According to ML-r²SCAN+rVV10, BaAgNbS4 in P21/m has a ΔH_f of -1.28 eV per atom. According to ML-HSE06 + spin-orbit coupling, Si0.5625Ge0.4375/In0.875Al0.125As on GaAs(001) (remark: this method failed a lab check) has a VBO (Si0.5625Ge0.4375 relative to In0.875Al0.125As) of -0.07 eV. At the ML-r²SCAN+U and HSE06 level, Rb4Bi2O5 in P21/c shows a static k value of 8.7. According to ML-r²SCAN with HSE06 band edges, the VPt3–gallium nitride (10-10) interface (remark: this method failed a lab check) has an n-type Schottky barrier height of 0.89 eV. At the ML-HSE06 + spin-orbit coupling level, an Al0.5625Ga0.4375As0.625P0.375/AlAs0.5625Sb0.4375 heterostructure, strained to InP (001) (remark: this method failed a lab check) shows a VBO (Al0.5625Ga0.4375As0.625P0.375 relative to AlAs0.5625Sb0.4375) of -0.14 eV. At the ML-HSE06 + spin-orbit coupling level, Zn0.5625Cd0.4375Se/In0.9375Al0.0625P on In0.3125Al0.6875P(001) (remark: this method failed a lab check) shows a VBO (Zn0.5625Cd0.4375Se relative to In0.9375Al0.0625P) of -0.38 eV. At the ML model of a dielectric-dependent hybrid + spin-orbit coupling level, PbTiO3/KTa0.25Sb0.75O3 on SrSnO3(001) (remark: this method failed a lab check) shows a CBO (KTa0.25Sb0.75O3 relative to PbTiO3) of -1.09 eV. At the ML model of an optimally tuned hybrid with spin-orbit coupling level, Cd2Sn2AsP3 in C2 shows an estimated band gap of 0.92 eV. According to ML-r²SCAN with HSE06's shift, amorphous Al50Sc25Hf25 oxynitride with 49% N (remark: a learned potential made the glass; this method failed a lab check) has an estimated E_Tauc of 3.78 eV. According to ML-r²SCAN+rVV10 with HSE06 band edges, Pnma Sb2Se3(101) on P63/mmc MoSe2(0001) has a VBO (Sb2Se3 relative to MoSe2) of -0.46 eV. According to ML-r²SCAN+U, CsVF6 in R-3 (remark: without LO-TO splitting) has a highest phonon wavenumber at q = 0 (without LO–TO splitting) of 692 cm^-1. At the ML-r2SCAN level, the Ti2Cu3Sn2S8 (111) surface in Fm-3m shows a vacuum work function of 4.87 eV.